* a-Al0.9Ba0.1O1.05N0.26/ML WS2 stack: ML-r²SCAN with hybrid band edges (remark: a learned potential made the glass; this method failed a lab check) conduction-edge offset (barrier for electrons) 2.17 eV
* AlAgS2 (I-42d), Mg(Al) defect: an ML model of the study of a defect (r²SCAN+rVV10, against HSE06's band edges) (remark: further charges may be stable) defect formation energy at mid-gap under the most favorable growth conditions 0.14 eV
* BaGeS3 (P-31m): ML-r²SCAN+rVV10 (remark: without LO-TO splitting) highest Γ-point phonon frequency 434 cm-1
* non-crystalline 85.1TeO2·14.9Nb2O5: ML-r²SCAN+rVV10 (remark: a learned potential made the glass) ΔE_form -1.59 eV/atom